A fitted model's guesses for real and hypothetical materials:

When KLiPrNbO5 (P4/nmm) is calculated with ML-DFT-r2SCAN, the elastic constant (C13) is 56 GPa.
We ran ML-r2SCAN+U on MnCoMoO6 (P4_2nm) and found that its elastic constant (C13) is 150 GPa.
We ran ML-DFT-r2SCAN on Ca6Al5Pd8Pt2 (Cmcm) and found that its elastic constant (C13) is 68 GPa.
When Hf4ZnCo3 (I4/mmm) is calculated with ML-DFT-r2SCAN, the elastic constant (C13) is 97 GPa.
We ran ML-DFT-r2SCAN on Zr2PtS (P2_1/m) and found that its elastic constant (C13) is 110 GPa.
When Sr3MnCo4N7 (P4mm) is calculated with ML-DFT-r2SCAN, the elastic constant (C13) is 63 GPa.
When RhPdBi4 (P4/mmm) is calculated with ML-r2SCAN+rVV10, the elastic constant (C13) is 70 GPa.
When RbMgCl3 (Pnma) is calculated with ML-r2SCAN+rVV10, the elastic constant (C13) is 20 GPa.
When Ge12H9Se3ClO3 (Fdd2) is calculated with ML-r2SCAN+rVV10, the elastic constant (C13) is 10 GPa.
When RhCu2Ag (Cmmm) is calculated with ML-DFT-r2SCAN, the elastic constant (C13) is 125 GPa.
We ran ML-DFT-r2SCAN on Mo2NiPd3 (P6_3/mmc) and found that its elastic constant (C13) is 149 GPa.
We ran ML-DFT-r2SCAN on LaZnLiO (P4/nmm) and found that its elastic constant (C13) is 41 GPa.
When Cs3ZrF7 (Cm) is calculated with ML-DFT-r2SCAN, the elastic constant (C13) is 18 GPa.
We ran ML-DFT-r2SCAN on Ca4Mg2Cu6SiGe7 (P3m1) and found that its elastic constant (C13) is 44 GPa.
When TaPd2Te3 (P2_1/m) is calculated with ML-DFT-r2SCAN, the elastic constant (C13) is 20 GPa.
When B3V2S2 (R-3m) is calculated with ML-DFT-r2SCAN, the elastic constant (C13) is 27 GPa.
When BaSr3CaRh4Pb6 (C2/m) is calculated with ML-DFT-r2SCAN, the elastic constant (C13) is 31 GPa.
We ran ML-DFT-r2SCAN on Zr5MnAs3 (C2/m) and found that its elastic constant (C13) is 70 GPa.
We ran ML-DFT-r2SCAN on Cu2Ni9IrPd2 (P-3m1) and found that its elastic constant (C13) is 119 GPa.
We ran ML-DFT-r2SCAN on Sc3FeO6 (Cmc2_1) and found that its elastic constant (C13) is 110 GPa.
When Sr3PbSe4 (Pmmm) is calculated with ML-r2SCAN+rVV10, the elastic constant (C13) is 28 GPa.
We ran ML-DFT-r2SCAN on Tm2Au2In (P4/mbm) and found that its elastic constant (C13) is 78 GPa.
When Mn2O(CO3) (P2_12_12_1) is calculated with ML-DFT-r2SCAN, the elastic constant (C13) is 69 GPa.
We ran ML-DFT-r2SCAN on Pd(OH)2 (P212121) and found that its elastic constant (C13) is 54 GPa.